Q: What does ML-r2SCAN give for Sr7CaPd2Se12 (R32)?
A: The highest longitudinal phonon frequency at gamma is 232 cm-1.

Q: What does ML-r2SCAN give for In2BP3O12 (P63/m)?
A: The highest longitudinal phonon frequency at gamma is 1393 cm-1.

Task: estimate the ML-r2SCAN result for KIrSe2 (R-3m).
Answer: highest longitudinal phonon frequency at gamma 227 cm-1

Task: estimate the ML-r2SCAN+rVV10 result for Sr₂BaO₃ (#1).
Answer: highest longitudinal phonon frequency at gamma 467 cm-1

Q: What does ML-r2SCAN give for SrRaZn₂F₈ (#82)?
A: The highest longitudinal phonon frequency at gamma is 505 cm-1.

Q: What does ML-r2SCAN give for TiMnIrGe (#216)?
A: The highest longitudinal phonon frequency at gamma is 337 cm-1.

Task: estimate the ML-r2SCAN+rVV10 result for TeO₂(OH)₂ (#64).
Answer: highest longitudinal phonon frequency at gamma 3503 cm-1

Task: estimate the ML-r2SCAN result for PrTa₃Ga₂O₁₂ (#12).
Answer: highest longitudinal phonon frequency at gamma 919 cm-1

Q: What does ML-r2SCAN+rVV10 give for Al4As3PS12 (R3m)?
A: The highest longitudinal phonon frequency at gamma is 522 cm-1.

Task: estimate the ML-r2SCAN result for ordered Cs₁.₅K₀.₅OsO₄ (#164).
Answer: highest longitudinal phonon frequency at gamma 884 cm-1

Q: What does ML-r2SCAN give for MnScAlSe₄ (#156)?
A: The highest longitudinal phonon frequency at gamma is 421 cm-1.

Q: What does ML-r2SCAN give for LaBePO (#129)?
A: The highest longitudinal phonon frequency at gamma is 666 cm-1.

Q: What does ML-r2SCAN+U give for ZnNiRuO₄ (#74)?
A: The highest longitudinal phonon frequency at gamma is 668 cm-1.

Task: estimate the ML-r2SCAN+rVV10 result for W₇Te₁₂S₁₄ (#143).
Answer: highest longitudinal phonon frequency at gamma 443 cm-1

Task: estimate the ML-r2SCAN+U+rVV10 result for LaBiO₃ (#62).
Answer: highest longitudinal phonon frequency at gamma 572 cm-1

Task: estimate the ML-r2SCAN result for ordered Sr₀.₅Ca₀.₅ZrGeO₅ (#4).
Answer: highest longitudinal phonon frequency at gamma 867 cm-1

Task: estimate the ML-r2SCAN+rVV10 result for CaSb₂S₄ (#166).
Answer: highest longitudinal phonon frequency at gamma 327 cm-1

Task: estimate the ML-r2SCAN result for SrLa4O7 (Pmn21).
Answer: highest longitudinal phonon frequency at gamma 558 cm-1

Q: What does ML-r2SCAN give for Pr₂Ti₂O₅Se₂ (#139)?
A: The highest longitudinal phonon frequency at gamma is 991 cm-1.

Task: estimate the ML-r2SCAN result for Al(SO4)F (C2/c).
Answer: highest longitudinal phonon frequency at gamma 1312 cm-1

Task: estimate the ML-r2SCAN result for Mg4AgP16Rh3Pb8 (C2/m).
Answer: highest longitudinal phonon frequency at gamma 435 cm-1

Task: estimate the ML-r2SCAN result for BaCd(SO4)2 (R-3).
Answer: highest longitudinal phonon frequency at gamma 1209 cm-1

Q: What does ML-r2SCAN+U give for MnMoF₆ (#2)?
A: The highest longitudinal phonon frequency at gamma is 664 cm-1.

Task: estimate the ML-r2SCAN result for Sr3Ag2Fe2O5Se2 (I4/mmm).
Answer: highest longitudinal phonon frequency at gamma 748 cm-1

Task: estimate the ML-r2SCAN result for ScTl2SF7 (P4/nmm).
Answer: highest longitudinal phonon frequency at gamma 650 cm-1

Q: What does ML-r2SCAN+rVV10 give for Nd₂S₃ (neodymium(III) sulfide) (#36)?
A: The highest longitudinal phonon frequency at gamma is 338 cm-1.

Task: estimate the ML-r2SCAN result for Ag₃AsO₄ (silver arsenate) (#15).
Answer: highest longitudinal phonon frequency at gamma 816 cm-1

Task: estimate the ML-r2SCAN+U result for Na6Li12ZnNi2O12 (Pmc21).
Answer: highest longitudinal phonon frequency at gamma 715 cm-1

Q: What does ML-r2SCAN give for Na₃Y₃(BO₃)₄ (#186)?
A: The highest longitudinal phonon frequency at gamma is 1442 cm-1.

Task: estimate the ML-r2SCAN result for K2GeF6 (P63mc).
Answer: highest longitudinal phonon frequency at gamma 650 cm-1

Task: estimate the ML-r2SCAN result for AgScZrS₄ (#74).
Answer: highest longitudinal phonon frequency at gamma 371 cm-1

Task: estimate the ML-r2SCAN+rVV10 result for SbF₅ (antimony pentafluoride) (#194).
Answer: highest longitudinal phonon frequency at gamma 762 cm-1